Estimates from a network trained on simulations for possibly hypothetical materials:

Ag4Br5 (P-1) by ML-r2SCAN+rVV10 -> estimated band gap 0.00 eV